Estimates, from a fitted model

Columns: ML-estimated Debye temperature Θ_D [K]; ML-estimated volume per atom [Å³]; ML-estimated fusion temperature [K]
B0.96Ge0.04 1145 7.8 1984
yttrium aluminum telluride Y3Al5Te12 [Ia-3d] 214 31 1273
Ga2Ti2O7 548 11.6 1618
potassium cobalt phosphide K0.03Co0.97P2.92 630 14.3 1571
LuZn2Ni2C 320 13.3 1388
P4Pd 416 17.4 1167
CoSbO4 571 10.4 1657
Ba3Pd4Ge13 261 21 1106
Rb2NaGa0.99V0.01F6 346 15.0 1185
Bi1.6ClO4Sb0.4Sm 287 16.8 1379
aluminum gallium sodium silicide Al0.97Ga0.03NaSi 375 21 1038
silver iron bismuth oxide Ag3Fe2BiO6 263 13.9 1266
SnNiRu2 intermetallic 322 14.3 1652
HoIn7.5W4.5 intermetallic 259 20 1633
Ca2TeO 265 23 1914
LaFePS 343 19.7 1794
FeNi2 intermetallic 451 11.3 1661
YbZn2SbAs 225 23 1305
SrCu2As1.8Sb0.2 238 19.3 1266
LaCo2Ga20 301 17.6 784
Ca7SmCu2Co3Sn2 252 26 981
titanium phosphide Ti3P 413 15.3 1982
tantalum molybdenum boride Ta0.2Mo0.8B2 709 8.7 2571
Yb2Ti1.98Te0.02O7 530 11.5 2322